# ML estimates for materials that may not exist

ML-HSE06 gives TmCuO2 in P2/c an ion-clamped dielectric constant of 4.39. ML-HSE06 gives Si9H6Ru4S4 in R-3c an ion-clamped dielectric constant of 9.5. ML-r2SCAN and PBEsol+U gives HfV2Se4 in C2/m an ion-clamped dielectric constant of 14.0. ML-r2SCAN and r2SCAN+rVV10 predicts that Ba2MnSnTe4 in P2/m has an ion-clamped dielectric constant of 9.1. ML-r²SCAN gives Ca21AlGe7RuO10 in Cm an ion-clamped dielectric constant of 10.7. ML-HSE06 gives NbV2O6 in P1 an ion-clamped dielectric constant of 5.22. ML-r²SCAN predicts that La2CdTe4 in Imma has an ion-clamped dielectric constant (r²SCAN) of 7.91. ML-r²SCAN gives ZrSn(PO4)2 in C2/m an ion-clamped dielectric constant of 3.48. ML-r²SCAN predicts that C9H14BrNO in Cc has an ion-clamped dielectric constant of 2.67. ML-HSE06 predicts that InYMoO6 in P42nm has an ion-clamped dielectric constant of 4.81. ML-r²SCAN predicts that FeSbS in P21/c has an ion-clamped dielectric constant of 22.6. ML-r2SCAN and HSE06 gives ordered Hf0.875Ti0.125SnO4 in Fmmm an ion-clamped dielectric constant of 4.10. ML-r²SCAN gives Tm2TaO4(PO4) in I-4m2 an ion-clamped dielectric constant (r²SCAN) of 3.53. ML-HSE06 predicts that AgP3O8 in C2/m has an ion-clamped dielectric constant of 2.58. ML-r²SCAN gives Zn2(InS3)(SH) in P21 an ion-clamped dielectric constant (r²SCAN) of 5.10. ML-HSE06, on the structure from r2SCAN+U gives CaLaFeTiO6 in Pc an ion-clamped dielectric constant of 5.09. ML-r²SCAN predicts that AgCd3PS6 in Cc has an ion-clamped dielectric constant (r²SCAN) of 5.85. ML-r²SCAN gives Ge(CO3)2 in P21/c an ion-clamped dielectric constant of 2.81. ML-r²SCAN gives FrCd(NO2)3 in P-1 an ion-clamped dielectric constant of 2.74. ML-PBEsol+U gives Ni2MnSbO6 in P1 an ion-clamped dielectric constant of 6.29. ML-HSE06 gives BiInSnO5 in C2/c an ion-clamped dielectric constant of 4.55. ML-r2SCAN and r2SCAN+rVV10 predicts that ordered MgZnGaTe2.5Se0.5 in I222 has an ion-clamped dielectric constant of 7.37. ML-HSE06 gives SrFeOSe in Cmc21 an ion-clamped dielectric constant of 4.81. ML-HSE06 predicts that Ca7Br2F12 in P-6 has an ion-clamped dielectric constant of 2.55.